rhombohedral intermetallic La6RuIr (R-3); ML-r²SCAN; ħω_p: 2.43 eV
orthorhombic intermetallic CaLa3Bi3Au2 (Pmmn); ML-r2SCAN+rVV10; ħω_p: 1.42 eV
tetragonal intermetallic La2Pd4AgGa3 (P-4m2); ML-r²SCAN; ħω_p: 4.18 eV
CaMg9Ti3 (C2/m); ML-r²SCAN; ħω_p: 2.45 eV